Learned estimates of DFT results for materials that may not exist (not simulated directly)

monoclinic Ag2ZnGeSeS3 (space group Cm), (0 1 0) facet / ML-RPBE / DFT-RPBE adsorption energy E_ads of H: 0.76 eV
Sr3Ag4Al4 (space group Cm), (010) surface / ML-RPBE / DFT-RPBE adsorption energy E_ads of N: -1.12 eV
monoclinic AgSn2As3 (space group Cc), (0 1 0) facet / an ML model of the study of adsorption in HSE06+D4 (starting from r2SCAN+rVV10's structures) / HSE06-D4 adsorption energy of COOH: -0.63 eV
tetragonal Mn2Ni4PGa (space group P4/mmm), (1 1 2) facet / ML-RPBE / DFT-RPBE adsorption energy E_ads of O: -0.12 eV
orthorhombic HfTi9MnB6 (space group Pnma), (1 0 0) facet / an ML model of the study of adsorption in HSE06+D4 (starting from r2SCAN's structures) / HSE06-D4 adsorption energy of CO: -3.72 eV
triclinic AgBiZrS4 (space group P-1), (1 -1 1) facet / an ML model of the study of adsorption in HSE06 (starting from r2SCAN+rVV10's structures) / CO adsorption energy (HSE06): -0.43 eV
monoclinic Sn3Se2S2 (space group C2/m), (2 0 -1) facet / ML-r2SCAN / r2SCAN E_ad(OOH): 4.08 eV
cubic LuNi4Au (space group F-43m), (1 1 1) facet / ML-RPBE / DFT-RPBE adsorption energy E_ads of O: -0.63 eV
La2YTe4 (space group I-42d), (112) surface / an ML model of the study of adsorption in HSE06+D4 (starting from r2SCAN's structures) / HSE06-D4 adsorption energy of OH: -2.26 eV
Sr2IrSnN (space group P4/mmm), (103) surface / ML-BEEF-vdW, on RPBE's structures / O adsorption energy (BEEF-vdW): -1.26 eV
orthorhombic PrAg3Te3 (space group Amm2), (1 0 2) facet / an ML model of the study of adsorption in HSE06 (starting from r2SCAN's structures) / CO adsorption energy (HSE06): -0.33 eV
La3MgGa2 (space group Fd-3m), (111) surface / ML-r2SCAN / r2SCAN E_ad(H2O): -0.92 eV
LiEu2Zn (space group P4/mmm), (110) surface / an ML model of the study of adsorption in HSE06 (starting from r2SCAN's structures) / CO adsorption energy (HSE06): -1.25 eV
tetragonal TiVIn2 (space group P4/mmm), (1 0 2) facet / ML-RPBE / DFT-RPBE adsorption energy E_ads of H: -0.62 eV
orthorhombic HfV3N2 (space group Amm2), (0 1 0) facet / ML-RPBE / DFT-RPBE adsorption energy E_ads of O: -2.59 eV
cubic OGaGe (space group F-43m), (1 1 1) facet / ML-RPBE / DFT-RPBE adsorption energy E_ads of C: 3.81 eV
rhombohedral Co3N (space group R32), (01-12) facet / ML-r2SCAN / r2SCAN E_ad(OH): -0.55 eV
L12 Pd3Cu, (1 1 1) facet / ML-r2SCAN / r²SCAN ΔE_ads(S): -1.76 eV
hexagonal Sc3Ge2 (space group P63mc), (10-10) facet / an ML model of the study of adsorption in HSE06 (starting from r2SCAN's structures) / hydrogen adsorption energy calculated with the HSE06 hybrid functional: -1.30 eV
orthorhombic Ta2Co3Ru (space group Imm2), (1 0 0) facet / ML-RPBE / DFT-RPBE adsorption energy E_ads of O: -1.56 eV
tetragonal Ba2PtO4 (space group I4/mmm), (0 0 1) facet / ML-RPBE / DFT-RPBE adsorption energy E_ads of O: 2.72 eV
tetragonal BaNiIrGe2 (space group I-4m2), (1110) facet / ML-r2SCAN / r²SCAN ΔE_ads(F): -1.84 eV
Sr2Au3Sn5 (space group Ibam), (101) surface / ML-RPBE / DFT-RPBE adsorption energy E_ads of N: 0.96 eV
rhombohedral CaBi2PdO6 (space group R3), (11-20) facet / ML-RPBE / DFT-RPBE adsorption energy E_ads of N: 1.72 eV
cubic Mg2Ni6B (space group Fm-3m), (1 0 0) facet / ML-RPBE / DFT-RPBE adsorption energy E_ads of H: -0.62 eV
MnAl2Si (space group P63/mmc), (10-10) surface / ML-RPBE / DFT-RPBE adsorption energy E_ads of O: -1.12 eV
tetragonal Ba4AlAs4 (space group P42/nmc), (1 0 1) facet / ML-RPBE / CO adsorption energy using the revised PBE functional of Hammer, Hansen and Nørskov: -0.64 eV
rhombohedral LaMn12C6 (space group R-3m), (0001) facet / ML-r2SCAN / r²SCAN ΔE_ads(H): -0.84 eV
Y2Hf2N3 (space group C2/m), (31-1) surface / ML-RPBE / CH3 adsorption energy using the revised PBE functional of Hammer, Hansen and Nørskov: 0.05 eV
orthorhombic Y6AgIn5 (space group Cmmm), (0 1 0) facet / ML-BEEF-vdW, on RPBE's structures / C adsorption energy (BEEF-vdW): 2.07 eV
orthorhombic NaCuSe (space group Pnma), (1 0 1) facet / ML-RPBE / DFT-RPBE adsorption energy E_ads of N: 2.47 eV
Ir2Ga2Mo (space group I4/mmm), (103) surface / ML-RPBE / CO adsorption energy using the revised PBE functional of Hammer, Hansen and Nørskov: -1.61 eV